Estimates for ideal, clean interfaces

Within ML-r2SCAN+rVV10, MoN(0001) with a Mg(0001) overlayer (remark: this method has passed no lab check, and failed one on pairs that react) is found to have a work of separation of 3.05 J/m².

a TaSi2(10-10)/Ag3PS4(100) stack was studied in ML-r2SCAN+rVV10 (remark: this method failed a lab check: work of separation), where its work of separation equals 1.65 J/m².

a Nb6C5(11-1)/Ta2GaC(0001) stack was studied in ML-r2SCAN+rVV10, where its work of separation equals 4.3 J/m².

Within ML-r2SCAN+rVV10, a Pt(110)/Sr3Sn2O7(100) stack (remark: this method failed a lab check: work of separation) is found to have a work of separation of 1.42 J/m².

Within ML-r2SCAN+rVV10, a Cu3Sn(001)/MgH2(101) stack (remark: this method failed a lab check: work of separation) is found to have a work of separation of 0.94 J/m².

Within ML-r2SCAN+rVV10, AgMg(110) on HfO2(101) (tetragonal zirconia structure) (remark: this method failed a lab check: a work of adhesion's change between two substrates) is found to have a work of separation of 0.97 J/m².

W-terminated WC(0001) with a Pt3Sn(111) overlayer was studied in ML-r2SCAN+rVV10 (remark: this method has passed no lab check, and failed one on pairs that react), where its work of separation equals 4.8 J/m².

Im-3m Cr(100) on P63/mmc MoSe2(0001) was studied in ML-r2SCAN+rVV10 (remark: this method failed a lab check: work of separation), where its work of separation equals 1.16 J/m².